Machine-learning estimates, not calculations

Compound, Symmetry, System, Functional, Binding energy Eb (positive if bound) for Ca_Hf (q = 0) + F_O (q = +1) ⇌ (Ca_Hf–F_O) (q = +1) [eV]
HfO2, Pca21, Ca on Hf's site next to F on O's site, surrogate HSE06, 0.55